Machine-learning estimates, not calculations

| compound | theory | remark | W_sep [J m⁻²] |
|---|---|---|---|
| Zr5Te4 (100)/AlP (110) | ML-estimated r2SCAN+rVV10 | this method failed a lab check: work of separation | 1 |